# Neural-network predictions (not first-principles results)

formula, space group, theory, result
Zr2VB6, P6/mmm, ML-r²SCAN, Fermi-level density of states 0.225 per eV per atom
cubic HfMoVW, "F-43m, cubic", ML-r²SCAN, stiffness coefficient c44 73.8 GPa
rhombohedral Hf3OOs2N2, "R-3m, rhombohedral", ML-r²SCAN, lowest bulk plasmon energy 15.9 eV
CeCdV2O8, I-4m2, ML-r²SCAN + spin-orbit coupling, valence-band spin-splitting coefficient α 0.0703 eV Å
monoclinic SnRbSbSe4S, "P2_1, monoclinic", ML-r²SCAN+rVV10 and r²SCAN, hole-polaron mass m_pol 1.76 m₀
triclinic C6H5Se2Cl, "P-1, triclinic", ML-r²SCAN+rVV10 shifted to the HSE06 gap, lowest photon energy with direct absorption coefficient α_dir ≥ 1 μm⁻¹ 2.78 eV
Zn2GaVO6, R3, ML-r²SCAN, energy separation to the next conduction band 0.21 eV
monoclinic K2MoN3O5Cl3, "P2_1/m, monoclinic", ML-r²SCAN, electron density-of-states effective mass 10.2 m₀